A fitted model's guesses for real and hypothetical materials (not calculations):

Formula & Symmetry & Functional & Poisson's ratio \\
\hline
Ru2Sn13 & P-1 & ML-r2SCAN & 0.311 \\
Ag4YSe4 & I-42m & ML-r2SCAN & 0.397 \\
CaIn2F8 & C2/m & ML-r2SCAN & 0.344 \\
Y4Sb3P & Cmmm & ML-r2SCAN+rVV10 & 0.239 \\
SrB2O4 & P1 & ML-r2SCAN & 0.287 \\
Ti2Pd4Au & C2/m & ML-r2SCAN & 0.349 \\
Ba4SbSe2 & I41/amd & ML-r2SCAN+rVV10 & 0.303 \\
Y2Ru7B8 & P42/m & ML-r2SCAN & 0.284 \\
HfTiZn4Sn2Ge2 & P63mc & ML-r2SCAN & 0.275 \\
Zr4Ge2CN & P-3m1 & ML-r2SCAN & 0.262 \\
LaNi2SiSb & P4/nmm & ML-r2SCAN & 0.287 \\
LaTa3O6 & P6322 & ML-r2SCAN & 0.279 \\